{"formula": "amorphous La64Fe36 oxide", "xc": "ML-r2SCAN+rVV10", "remark": "a learned potential made the glass", "formation energy [eV/atom]": -3.23}
{"formula": "crystalline LaN on amorphous ZrO2", "xc": "ML-r2SCAN meta-GGA", "remark": "a learned potential made the glass", "unrelaxed work of separation [J/m²]": 2.52}
{"formula": "cubic CuTa₂S₄", "sg": "#227", "xc": "ML-r2SCAN meta-GGA", "remark": "without LO-TO splitting", "highest zone-center phonon frequency [cm-1]": 406}
{"formula": "orthorhombic SrLaAgTeO₂", "sg": "#63", "xc": "ML-r2SCAN+rVV10", "remark": "without LO-TO splitting", "highest zone-center phonon frequency [cm-1]": 456}
{"formula": "monoclinic Mg₂InS₂(GaS₃)", "sg": "#10", "xc": "ML-DFT (PBEsol)", "bulk modulus [GPa]": 51.4}
{"formula": "tetragonal In(101) contact on monoclinic GdNbO₄(110)", "xc": "ML-r2SCAN+rVV10 with HSE06 band edges", "remark": "this method failed a lab check; 4f levels left out", "electron barrier [eV]": 1.58}
{"formula": "GaAsSb (68.75% Sb)/InGaAs (43.75% In) interface, (001) orientation, at the in-plane lattice constant of Al₀.₁₂₅Ga₀.₈₇₅P", "xc": "ML-HSE06 + SOC", "remark": "this method failed a lab check", "electron barrier from the first layer into the second [eV]": -0.20}
{"formula": "Ca2Hf3GeSe2S7", "sg": "P4122", "case": "V on Ge's site", "xc": "ML-DD-RSH-CAM", "remark": "further charges may be stable", "transition level above valence band (+1/0) [eV]": 0.70}
{"formula": "BaAsSe3", "sg": "P21/c", "case": "S on Se's site", "xc": "ML-HSE06 hybrid DFT", "remark": "further charges may be stable", "transition level above valence band (+1/0) [eV]": 0.07}
{"formula": "Mg8In5Sn", "sg": "I-4", "case": "(102) surface", "xc": "ML-r2SCAN meta-GGA", "work function [eV]": 3.84}
{"formula": "amorphous Mo63Ba37 oxide", "xc": "ML-r2SCAN+rVV10", "remark": "a learned potential made the glass", "formation energy [eV/atom]": -2.69}
{"formula": "rhombohedral Y₂C(0001) grown on cubic SiGe(110)", "xc": "ML-r2SCAN+rVV10", "remark": "this method failed a lab check", "work of separation [J/m²]": 2.82}
{"formula": "tetragonal Rh₂Ge₃", "sg": "#121", "xc": "ML-r2SCAN meta-GGA", "estimated band gap [eV]": 0.00}
{"formula": "Y2TlInSe3", "sg": "Pma2", "case": "(100) surface", "xc": "ML-BEEF-vdW, on RPBE's structures", "adsorption energy of O by BEEF-vdW [eV]": -0.35}
{"formula": "Ba2Rh3Au", "sg": "R-3m", "case": "(01-12) surface", "xc": "ML-RPBE", "adsorption energy of CO by RPBE [eV]": -2.64}
{"formula": "monoclinic IrSeBr", "sg": "#5", "xc": "ML-HSE06 hybrid DFT", "estimated band gap [eV]": 1.82}
{"formula": "cubic CsCoF₃", "sg": "#221", "xc": "ML-r2SCAN+U", "shear modulus [GPa]": 35.9}
{"formula": "InGaAs (6.25% In)/In₀.₆₈₇₅Al₀.₀₆₂₅Ga₀.₂₅As₀.₃₇₅P₀.₆₂₅ interface, (110) orientation, at the in-plane lattice constant of GaP₀.₇₅Sb₀.₂₅", "xc": "ML-HSE06 + SOC", "remark": "this method failed a lab check", "hole barrier from the first layer into the second [eV]": 0.15}
{"formula": "tetragonal Ni₅SnS", "sg": "#123", "xc": "ML-MS2", "bulk modulus [GPa]": 184}
{"formula": "rhombohedral Ho₂Te₂S", "sg": "#166", "case": "evaluated at temperature T = 300 K", "xc": "ML-r2SCAN+rVV10", "isotopically pure lattice thermal conductivity [W/(m K)]": 4.1}
{"formula": "VMoGaC", "sg": "P-6m2", "case": "V migration by the vacancy mechanism, path: the easiest", "xc": "ML-r2SCAN on a learned potential's paths", "migration barrier [eV]": 3.40}
{"formula": "Nd₀.₇Ti₀.₃O₁.₆₅–ML MoS₂ interface", "xc": "ML-r2SCAN with hybrid band edges", "remark": "a learned potential made the glass; this method failed a lab check; 4f levels left out", "electron barrier [eV]": 3.21}
{"formula": "Na2Sr8Li6Mg7TiSe16", "sg": "P-1", "xc": "ML-r2SCAN meta-GGA", "bulk modulus [GPa]": 40.6}
{"formula": "orthorhombic ZnCl₂(010)/monoclinic Cu₂SiSe₃(010) heterojunction", "xc": "ML-r2SCAN+rVV10 with HSE06 band edges", "valence offset (film less substrate) [eV]": -3.18}
{"formula": "triclinic Hg₂OS", "sg": "#2", "case": "(S_Hg + Hg_S) defect complex, charge: 0", "xc": "ML-r2SCAN meta-GGA", "energy to exchange two nearby atoms [eV]": 2.39}
{"formula": "Sb(0001)/Ni₂Si(210)", "xc": "ML-r2SCAN+rVV10", "remark": "this method failed a lab check", "work of separation [J/m²]": 1.30}
{"formula": "CdSnSb2", "sg": "I-42d", "case": "Sn on Cd's site", "xc": "ML-r2SCAN+rVV10 with HSE06 band edges", "remark": "further charges may be stable", "transition level above valence band (+1/0) [eV]": 0.26}
{"formula": "Ba5SrCa6", "sg": "Cmmm", "case": "(201) surface", "xc": "ML-r2SCAN meta-GGA", "surface energy [J/m2]": 0.37}
{"formula": "NbCo2Pt", "sg": "Fm-3m", "xc": "ML-r2SCAN meta-GGA", "formation energy [eV/atom]": -0.26}
{"formula": "(0001)-oriented trigonal U(HPO₃)₂ surface", "sg": "#164", "xc": "ML-r2SCAN+rVV10", "ionization energy [eV]": 4.35}
{"formula": "orthorhombic FeSb₄", "sg": "#68", "xc": "ML-DFT (PBEsol)", "phonon-limited resistivity at 300 K [μΩ cm]": 64}
{"formula": "tetragonal Dy₂O₂Te(101)/rhombohedral Bi₂Se₃(0001) heterojunction", "xc": "ML-r2SCAN+rVV10 with HSE06 band edges", "remark": "4f levels left out", "valence offset (film less substrate) [eV]": 1.13}